Compound & Method & Remark & Unrelaxed interfacial separation energy per unit area [J m⁻²] \\
\hline
CuSi gate on amorphous Al$_2$O$_3$, with 4.5 O/nm² at the interface & ML-r²SCAN & a learned potential made the glass & 2.57 \\
RhZr on amorphous ZrO2 & ML-r²SCAN & a learned potential made the glass & 3.53 \\
crystalline Hf$_3$TaN$_4$ gate on amorphous ZrO$_2$, with 7 O/nm² at the interface & ML-r²SCAN & a learned potential made the glass & 5.40 \\
Ag3Ru on amorphous ZrO2 with 4.5 O/nm² between them & ML-r²SCAN & a learned potential made the glass & 2.44 \\
Pb$_3$Mo gate on amorphous HfSiO$_4$ & ML-r²SCAN & a learned potential made the glass & 0.20 \\
crystalline Nb3HfC4 on amorphous ZrO2 with 7 O/nm² between them & ML-r²SCAN & a learned potential made the glass & 3.12 \\
Mo$_3$Cu gate on amorphous Al$_2$O$_3$, with 4.5 O/nm² at the interface & ML-r²SCAN & a learned potential made the glass & 2.09 \\
Tl3Pt on amorphous ZrO2 & ML-r²SCAN & a learned potential made the glass & 0.30 \\
Tl$_3$Au gate on amorphous HfO$_2$ & ML-r²SCAN & a learned potential made the glass & 0.36 \\
MgZr gate on amorphous Al$_2$O$_3$, with 7 O/nm² at the interface & ML-r²SCAN & a learned potential made the glass & 2.52 \\
Ir$_3$W gate on amorphous SiO$_2$ & ML-r²SCAN & a learned potential made the glass & 0.77 \\
Ir$_3$Ag gate on amorphous HfO$_2$ & ML-r²SCAN & a learned potential made the glass & 1.22 \\
crystalline Rh gate on amorphous ZrO$_2$, with 4.5 O/nm² at the interface & ML-r²SCAN & a learned potential made the glass & 1.85 \\
Ta$_3$Ni gate on amorphous SiO$_2$ & ML-r²SCAN & a learned potential made the glass & 2.08 \\
Mo3Al on amorphous HfSiO4 & ML-r²SCAN & a learned potential made the glass & 1.37 \\
Pd3Cr on amorphous HfSiO4 & ML-r²SCAN & a learned potential made the glass & 0.89 \\